1. triclinic Li4GeTe2Se2 (P-1, No. 2): ML-r²SCAN and r²SCAN+rVV10 ε_inf 5.3
2. tetragonal SrLaCo2P2 (P4_2/nnm, No. 134): ML-r2SCAN formation enthalpy -0.9 eV/atom
3. monoclinic Sr3AsIr2O10 (Cm, No. 8): ML-HSE06 ε_inf 5.9
4. Os (0001)/orthorhombic perovskite-structured NaTaO3 (010): ML-r²SCAN+rVV10 (remark: this method failed a lab check) ideal work of separation (W_sep) 0.7 J/m^2
5. YAl0.25In0.75O3/BaTiO3, (001) orientation, at the in-plane lattice constant of LaAl0.75Lu0.25O3: an ML model of a dielectric-dependent hybrid with spin–orbit coupling (remark: this method failed a lab check) valence band lineup (YAl0.25In0.75O3 measured from BaTiO3) -0.2 eV
6. tetragonal TbCu2USe4 (I-42m, No. 121): ML-r²SCAN+rVV10 hole effective mass 2.4 m_0
7. orthorhombic MnGe3O8 (Cmmm, No. 65): ML-HSE06, on the structure from r²SCAN+U high-frequency dielectric constant (HSE06) 4.8
8. orthorhombic YMoZn2 (Pnma, No. 62), (101)-oriented surface: an ML model of the study of adsorption in HSE06+D4 (starting from r²SCAN+rVV10's structures) energy of adsorption of hydrogen from D4-corrected HSE06 -1.1 eV
9. Sr15BaSn16O48 (I-42m): ML-HSE06 predicted electronic band gap 3.3 eV
10. NiAs on a GaSb (001) substrate: ML-r2SCAN interface energy 0.7 J/m^2
11. orthorhombic Fe2Te5Al (Pbam, No. 55), (031)-oriented surface: ML-r2SCAN E_surf 0.2 J/m^2
12. cubic NaAc2ReF6 (Fm-3m, No. 225): ML-r2SCAN effective mass of electrons 1.2 m_0
13. Sr3Sn2Se5 (P1): ML-HSE06 predicted electronic band gap 1.4 eV
14. V2H on CdTe(001): ML-r²SCAN with HSE06 band edges (remark: this method failed a lab check) Schottky barrier to the conduction band 0.4 eV
15. amorphous Sn0.67Ti0.18Ga0.15Ox: ML-r²SCAN with HSE06's shift (remark: a learned potential made the glass; this method failed a lab check) predicted Tauc gap 3.1 eV
16. Ba (110)/TiO2 (110) (rutile type): ML-r²SCAN+rVV10 (remark: this method failed a lab check) ideal work of separation (W_sep) 2.4 J/m^2